# ML estimates for possibly hypothetical materials

Q: What does ML-r2SCAN and HSE06 give for Cd3Gd4O9 (R3, rhombohedral)?
A: The high-frequency relative permittivity is 4.0.

Task: estimate the ML-r2SCAN and HSE06 result for RuNb2O7F (Cmmm, orthorhombic).
Answer: high-frequency relative permittivity 8

Q: What does ML-r2SCAN meta-GGA give for Hf(SeO3)2 (P21/c)?
A: The electronic dielectric permittivity εel (r2SCAN meta-GGA) is 3.4.

Q: What does ML-r2SCAN meta-GGA give for NaCa4Sn3I3Cl12 (Pna2_1, orthorhombic)?
A: The electronic dielectric permittivity εel (r2SCAN meta-GGA) is 3.5.